| compound | space group | method | εs |
|---|---|---|---|
| monoclinic ZrBaGe2O7 | C2, #5 | ML-r2SCAN | 12.6 |
| monoclinic Nb3Ca2O8 | C2/m, #12 | ML-r2SCANh | 17.2 |
| monoclinic Ti3HfO8 | P2_1, #4 | ML-r2SCAN | 48.3 |
| hexagonal Rb2S2 (rubidium disulfide) | P6, #168 | ML-r2SCAN and r2SCAN+rVV10 | 5.15 |
| trigonal Pb2GeTeSe2 | P3m1, #156 | ML-r2SCAN and r2SCAN+rVV10 | 136 |
| Zn3AsBr2Cl | P-1 | ML-HSEsol | 8.0 |
| monoclinic CeLa2Tl3S6 | C2/m, #12 | ML-r2SCAN and r2SCAN+rVV10 | 19.0 |
| Ba2LuRuO6 | Fm-3m | ML-r2SCAN and HSE06 | 24.7 |
| triclinic Na2RbSiF7 | P1, #1 | ML-r2SCAN | 5.81 |
| AgBi2Te4NO16 | P-1 | ML-r2SCANh | 23.4 |
| rhombohedral Be6NP3 | R3, #146 | ML-r2SCAN and r2SCAN+rVV10 | 15.9 |
| triclinic Hf2YLaSb2O10 | P-1, #2 | ML-r2SCAN and r2SCAN+rVV10 | 20.0 |
| orthorhombic Hg3Be5Te8 | P2_12_12_1, #19 | ML-r2SCAN and r2SCAN+rVV10 | 12.6 |
| monoclinic CdBaB2O5 | C2/c, #15 | ML-r2SCANh | 8.8 |
| orthorhombic Mg3Rb2Te4 | C222, #21 | ML-r2SCAN+rVV10 | 8.7 |
| Gd2Sc2Ti3O12 | P1 | ML-r2SCAN | 48.5 |
| monoclinic Zr7BaN10 | Pc, #7 | ML-r2SCAN | 39.2 |
| NiTi2Se2(PSe4)2 | P21/c | ML-r2SCAN0 | 10.4 |
| monoclinic CaAl2O4 (monocalcium aluminate) | P2_1/m, #11 | ML-r2SCAN | 9.9 |
| rhombohedral CsGeBr3 (cesium germanium tribromide) | R3m, #160 | ML-r2SCAN and r2SCAN+rVV10 | 13.4 |
| Na6Sr3(BO3)4 | R3c | ML-r2SCAN | 8.6 |
| hexagonal Be3BaO4 | P-62c, #190 | ML-r2SCANh | 9.3 |
| triclinic Pd8MgPb7O24 | P1, #1 | ML-B3LYP | 28.5 |
| K4HfIn2Sn4O9 | P1 | ML-r2SCAN | 12.5 |